Machine-learning estimates for known or invented materials (not first-principles results)

Compound, Symmetry, Functional, Result
Y2Au6Si, P-3m1, ML-r2SCAN, "ε″ (interband, 5 eV) 6.79"
Zr2Cu2ScO4Se2, I4/mmm, ML-r2SCAN+rVV10, minimum unscreened plasma energy over polarizations 0.45 eV